Values estimated by a neural network for known or invented materials

| Formula | Symmetry | Case | Method | Remark | Result |
|---|---|---|---|---|---|
| Ni2SbTe4 | P4/mmm | - | ML-HSE | - | predicted Eg 0.00 eV |
| glassy Si0.56Al0.28Y0.16O0.965N0.543 | - | - | an ML model of a learned potential | - | mass density ρm 3.23 g/cm3 |
| amorphous Ge14As8Te69Se9 | - | - | ML-r2SCAN+D3 | a learned potential made the glass | predicted Eg (without band tails) 1.01 eV |
| double perovskite Sr2EuRuO6 | - | calculated at 300 K | ML-r²SCAN | - | lattice contribution to thermal conductivity in the isotopically pure limit 2.95 W/m-K |